Machine-learning estimates, not calculations

compound, theory, remark, work of separation [J/m²]
Cu3Au (111) on MoB2 (10−14), ML-r2SCAN+rVV10, "this method has passed no lab check, and failed one on pairs that react", 2.9
Fm-3m PtSn2(110) on Cmcm Zr3AlN(010), ML-r2SCAN+rVV10, -, 3.4
GeSe (001) [Pnma] with a BaSiN2 (010) [Cmce] overlayer, ML-r2SCAN+rVV10, -, 0.4
Fm-3m ThN(111) on P63/mmc Be(0001), ML-r2SCAN+rVV10, -, 3.2
SnO (001) [P4/nmm] with a Mg3NF3 (100) [Pm-3m] overlayer, ML-r2SCAN+rVV10, -, 0.3
ErAs (100) [Fm-3m] with a ThNi2 (0001) [P6/mmm] overlayer, ML-r2SCAN+rVV10, -, 2.4
V2AlC (0001) [P63/mmc] with a Sc5Ge3 (0001) [P63/mcm] overlayer, ML-r2SCAN+rVV10, -, 3.9
LiNbO2 (0001) [P63/mmc] with an AgGaSe2 (103) [I-42d] overlayer, ML-r2SCAN+rVV10, -, 0.8
Cmce Ga(111) on Fm-3m RbI(110), ML-r2SCAN+rVV10, this method failed a lab check: work of separation, 0.4
F-43m BeTe(110) on Pnma YScO3(110), ML-r2SCAN+rVV10, -, 0.4
LaPt2 (111) [Fd-3m] with a MoN (11-20) [P63mc] overlayer, ML-r2SCAN+rVV10, -, 3.4
Ca3GeO (121) [Imma] with a Ta5B6 (010) [Cmmm] overlayer, ML-r2SCAN+rVV10, this method failed a lab check: work of separation, 1.8
Al (001) on baddeleyite-structured HfO2 (111), ML-r2SCAN+rVV10, this method failed a lab check: a work of adhesion's change between two substrates, 1
Sb (0001) on ReB2 (10−10), ML-r2SCAN+rVV10, "this method has passed no lab check, and failed one on pairs that react", 1.7
LaRh (111) [Cmcm] with a TaN (10-10) [P-6m2] overlayer, ML-r2SCAN+rVV10, -, 2.1
Cu3Al (100) [Pmmn] with a ZrTe2 (0001) [P-3m1] overlayer, ML-r2SCAN+rVV10, -, 0.9
Ag2BaGeS4 (001) [I-42m] with a RuSi (100) [P213] overlayer, ML-r2SCAN+rVV10, -, 1.3
NaF (100) [Fm-3m] with a Cu15Si4 (100) [I-43d] overlayer, ML-r2SCAN+rVV10, this method failed a lab check: work of separation, 0.5
PaIr3 (110) [Pm-3m] with a Pt (110) [Fm-3m] overlayer, ML-r2SCAN+rVV10, -, 5.7
Cmcm Zr3AlN(010) on I4/mmm Pt2Si(101), ML-r2SCAN+rVV10, -, 4.2
Rb2O (111) [Fm-3m] with a BaWO4 (001) [I41/a] overlayer, ML-r2SCAN+rVV10, -, 0.4
Fm-3m LaH2(111) on Pnma SnS(100), ML-r2SCAN+rVV10, this method failed a lab check: work of separation, 0.8
NiAs (10-10) [P63/mmc] with a Pb (110) [Fm-3m] overlayer, ML-r2SCAN+rVV10, -, 1.6
NbAs (001) [I41md] with an InBi (001) [P4/nmm] overlayer, ML-r2SCAN+rVV10, -, 2